These calculated values have been blurred a little, so none is exact

## MgO (Fm-3m), B on Mg's site next to B on Mg's site
approximate HSE06 results
binding energy (positive if they attract) (B_Mg(-1) + B_Mg(0) → B_Mg–B_Mg(-1)): 4.85 eV

## rutile tin dioxide (No. 136), Be_i diffusion, charge state +2
approximate r²SCAN results
migration barrier (along [0 0 1]): 0.99 eV

## CuAu-I ordered As2GaIn (No. 115), Vac_In–Si_In center, alloy with ordered site occupancy
approximate HSE06 results
remark: v_In can rearrange into a lower defect
binding energy (positive if they attract) (Si_In(+1) + v_In(-2) → Si_In–v_In(-1)): 0.09 eV

## monoclinic zirconia, Y_Zr–C_O center
approximate HSE06 results
binding energy (positive if they attract) (C_O(+3) + Y_Zr(-1) → C_O–Y_Zr(+2)): 1.1 eV

## corundum (alumina), Ga_Al–Cl_O center
approximate HSE06 results
transition level above valence band (+1/-1): 6.37 eV

## diamond cubic Si (Fd-3m), Au on Si's site next to interstitial F
approximate HSE06 results
transition level above valence band (+1/0): 0.05 eV

## α-gallium nitride, Si_Ga–S_N center
approximate HSE06 results
binding energy (positive if they attract) (S_N(+1) + Si_Ga(+1) → S_N–Si_Ga(+2)): -0.79 eV

## beta-Ga2O3 (C2/m), Si on Ga's site next to a vacancy of Ga
approximate HSE06 results
remark: Si_Ga–v_Ga(+2) can rearrange into a lower defect; the host may rearrange around Si_Ga–v_Ga(+2); Si_Ga–v_Ga can rearrange into a lower defect; v_Ga(+1) can rearrange into a lower defect; the host may rearrange around v_Ga(+1); v_Ga can rearrange into a lower defect
binding energy (positive if they attract) (Si_Ga(+1) + v_Ga(+1) → Si_Ga–v_Ga(+2)): -0.4 eV

## 2H-aluminum nitride, Zr_Al–Hf_Al center
approximate HSE06 results
transition level above valence band (+1/0): 3.81 eV

## monoclinic HfO2 (P21/c), Sc on Hf's site next to interstitial Cu
approximate HSE06 results
remark: the host may rearrange around Sc_Hf(+1)
binding energy (positive if they attract) (Fermi level at the host's own trapped hole's level): 0.41 eV

## zinc-blende ZnS, Al_Zn–Al_Zn center
approximate HSE06 results
binding energy (positive if they attract) (Fermi level at the conduction band's bottom): 0.5 eV

## alpha-quartz SiO2 (P3221), Al on Si's site next to As on Si's site
approximate HSE06 results
transition level above valence band (+1/0): 0.56 eV

## 4H-silicon carbide, Sc_Si–Be_Si center
approximate HSE06 results
remark: Be_Si–Sc_Si can rearrange into a lower defect
binding energy (positive if they attract) (Be_Si(-1) + Sc_Si(-1) → Be_Si–Sc_Si(-2)): 0.7 eV

## bixbyite yttrium oxide, Vac_Y–N_O center
approximate HSE06 results
remark: N_O–v_Y(-4) may not be converged
transition level above valence band (-3/-4): 4.2 eV

## carbon (No. 227), S_C–N_C center
approximate HSE06 results
binding energy (positive if they attract) (between neutral defects): 2.18 eV

## ZnTe (F-43m), vanadium migration by the interstitial mechanism, zinc-blende, charge 0, unpaired electrons: 3
approximate HSE06 results
remark: The search reached its limit of time before it had tried every likely hop, so a lower path is likelier than usual; In r2SCAN, at the highest saddle, a mostly filled level lies 0.31 eV above the host's conduction edge, so with that method's gap the defect may not hold this charge there; If the spin changes on the way, to 5 unpaired electrons, the barrier in r2SCAN could be as low as 0.73 eV; If the spin changes on the way, to 5 unpaired electrons, the barrier in HSE06 could be as low as 0.82 eV
migration barrier (in all three dimensions): 1.48 eV

## hexagonal lanthanum oxide, Vac_La–F_O center
approximate HSE06 results
remark: the host may rearrange around F_O–v_La(0); F_O–v_La can rearrange into a lower defect
transition level above valence band (0/-2): 1.25 eV

## bixbyite indium oxide (No. 206), Al_In–Al_In center
approximate HSE06 results
binding energy (positive if they attract) (Al_In(0) + Al_In(+1) → Al_In–Al_In(+1)): 0.47 eV

## zircon-type ZrSiO4 (No. 141), Ru_i diffusion, charge state +2
approximate HSE06 results
remark: At the highest saddle the closed shell isn't the lowest electronic state; If the spin changes on the way, to 2 unpaired electrons, the barrier in r2SCAN could be as low as 1.82 eV; If the spin changes on the way, to 2 unpaired electrons, the barrier in HSE06 could be as low as 1.93 eV
migration barrier (along [0 0 1]): 2.16 eV

## diamond-cubic germanium (No. 227), Au_i diffusion, charge state +1
approximate r²SCAN results
migration barrier (in all three dimensions): 0.22 eV

## rhombohedral perovskite lanthanum aluminate, Mg_Al–Mg_Al center
approximate HSE06 results
remark: the host may rearrange around Mg_Al–Mg_Al(+1); the host may rearrange around Mg_Al–Mg_Al(0)
transition level below conduction band (+1/0): 5.07 eV

## alpha-tin monoxide, N_O–In_Sn center
approximate HSE06 results
binding energy (positive if they attract) (In_Sn(-1) + N_O(-1) + 2 h⁺ → In_Sn–N_O(0)): 0.12 eV

## HfZrO4 (Pc), W on Hf's site next to a vacancy of Zr, an ordered alloy
approximate HSE06 results
remark: v_Zr can rearrange into a lower defect; a level of W_Hf–v_Zr may be missing
binding energy (positive if they attract) (Fermi level at mid-gap): 1.71 eV

## garnet YAG (No. 230), Ag_i diffusion, charge state +1
approximate HSE06 results
migration barrier (in all three dimensions): 0.92 eV

## zinc-blende GaP (F-43m), N on P's site next to S on P's site
approximate HSE06 results
binding energy (positive if they attract) (between neutral defects): 0.38 eV

## wurtzite beryllium oxide (No. 186), H_i–H_i center
approximate HSE06 results
binding energy (positive if they attract) (H_i(-1) + H_i(-1) → H_i–H_i(-2)): -0.41 eV

## 2H-tungsten diselenide, P_Se–P_Se center
approximate HSE06 results
remark: P_Se–P_Se(-1) has its parts in two layers; P_Se–P_Se(-2) has its parts in two layers
transition level above valence band (-1/-2): 0.25 eV

## zinc-blende indium phosphide (No. 216), Ti_i diffusion, charge state +2, unpaired electrons: 2
approximate r²SCAN results
migration barrier (in all three dimensions): 0.86 eV

## β-Si3N4 (P63/m), Al on Si's site next to Ge on Si's site
approximate HSE06 results
remark: Al_Si–Ge_Si(-3) has rearranged away from the named sites; some electrons of Al_Si–Ge_Si(-3) may be the host's own
transition level above valence band (-1/-3): 5.22 eV

## orthorhombic disilicon dinitride oxide (No. 36), vacancy-mediated S diffusion on the N sublattice, charge state +2
approximate HSE06 results
remark: At the highest saddle the closed shell isn't the lowest electronic state
migration barrier (along [0 0 1]): 5.44 eV